Task: estimate the ML-r2SCAN+rVV10 result for C13H11CdCl2NO5 (space group P21).
Answer: me* 7.7 m_e

Task: estimate the ML-r2SCAN+rVV10 result for RbNd2AgS4 (space group Cmcm).
Answer: me* 0.75 m_e